At the ML-r²SCAN level, orthorhombic KZn₂InS₄ (space group Cmmm, #65) shows an enthalpy of formation of -0.96 eV atom⁻¹.
At the ML-r²SCAN level, tetragonal V₅CrAs₂ (space group P4̄m2, #115) shows an enthalpy of formation of -0.44 eV atom⁻¹.
At the ML-r²SCAN level, triclinic Na₃LiNp₂O₆ (space group P1̄, #2) shows an enthalpy of formation of -2.71 eV atom⁻¹.
At the ML-r²SCAN level, rhombohedral Ba₃Ni₃Ge₃Sb (space group R3̄m, #166) shows an enthalpy of formation of -0.60 eV atom⁻¹.